README: all listed values are machine-learned estimates of what the stated method would give and should not be cited as calculations or measurements. Some random noise has been added.

ML-estimated HSE06 predicts the binding energy for neutral defects (energy released on pairing) for the (Ta_i + Te_O) complex in corundum (Al2O3) to be 1.04 eV.
What does ML-estimated HSE06 give for the binding energy (isolated defects minus complex) for neutral defects of the Au_i–Cu_i complex in 4H-carborundum (#186)? about 2.23 eV.
Next is the Ag(111)/TiSi2(111) (C49 type) junction incorporating H at 0.43 monolayer coverage (remark: not checked against measurements), where ML-estimated r2SCAN puts the work of separation (relaxed, with the impurity staying on whichever surface gives the lower energy) at about 1.19 J m-2.
With the ML-estimated r2SCAN functional, the interface segregation energy for a single N interstitial at the Ge(111) face beneath a layer of CoSi2 (remark: an idealized interface) works out to -1.3 eV.
Checked the ML-estimated r2SCAN best-site segregation energy for Zn at an interstitial site in the interfacial region of ScRu/Ge(100) (remark: an idealized interface) and got -2.6 eV.
